Estimated by a model fitted to DFT

With ML-r2SCAN+rVV10, we obtain for Im-3m Ta(110) on F-43m CdTe(111)B (remark: this method failed a lab check: work of separation) a work of separation of 2.26 J/m².

Calculations on Pm-3m NbO(100) deposited on Fm-3m HfC(100) with ML-r2SCAN+rVV10 yield a work of separation of 2.87 J/m².

With ML-r2SCAN+rVV10, we obtain for P6_3/mcm Nb5N6(0001) deposited on P4/mmm TiAl(001) a work of separation of 2.09 J/m².

With ML-r2SCAN+rVV10, we obtain for P-3m1 Tm2O2S(0001) deposited on P-3m1 CaZn2As2(10-11) a work of separation of 0.69 J/m².

With ML-r2SCAN+rVV10, we obtain for Fm-3m ThN(100) deposited on Fd-3m Fe3O4(100) a work of separation of 2.93 J/m².

With ML-r2SCAN+rVV10, we obtain for Pm-3m HfIr3(100) deposited on Pm-3m LaMg(111) a work of separation of 4.22 J/m².

Calculations on P4_2/mnm IrO2(110) deposited on R-3m AgInO2(01-12) with ML-r2SCAN+rVV10 (remark: this method failed a lab check: work of separation) yield a work of separation of 2.32 J/m².

Calculations on Pnma LaYO3(100) deposited on I4mm Pb2ZrTiO6(100) [perovskite (110)] with ML-r2SCAN+rVV10 yield a work of separation of 2.53 J/m².

With ML-r2SCAN+rVV10, we obtain for P6/mmm LaGa2(0001) deposited on P6_3/mmc Dy(0001) a work of separation of 2.74 J/m².

With ML-r2SCAN+rVV10, we obtain for R-3m SrSn2As2(0001) on Pnma GeSe(001) (remark: this method failed a lab check: work of separation) a work of separation of 0.38 J/m².

With ML-r2SCAN+rVV10, we obtain for Pmmn RuB2(110) deposited on P-4m2 AlInP2(100) [zincblende (110)] (remark: this method failed a lab check: work of separation) a work of separation of 2.24 J/m².

Calculations on Pm-3m PrCd(110) deposited on P6_3/mmc BN(0001) with ML-r2SCAN+rVV10 (remark: this method failed a lab check: work of separation) yield a work of separation of 0.31 J/m².

With ML-r2SCAN+rVV10, we obtain for I4/mcm Zr2Ni(101) deposited on P4_2/mnm MgF2(100) (remark: this method failed a lab check: work of separation) a work of separation of 0.82 J/m².

With ML-r2SCAN+rVV10, we obtain for P2_13 PtAl(111) deposited on 4H SiC(10-10) (remark: this method failed a lab check: work of separation) a work of separation of 3.37 J/m².

Calculations on P-3m1 Ta2C(01-11) deposited on Pm-3m BaNbO3(100) with ML-r2SCAN+rVV10 yield a work of separation of 2.61 J/m².

With ML-r2SCAN+rVV10, we obtain for Cmcm CaTi2O4(021) deposited on I4_122 CdAs2(110) (remark: this method failed a lab check: work of separation) a work of separation of 1.86 J/m².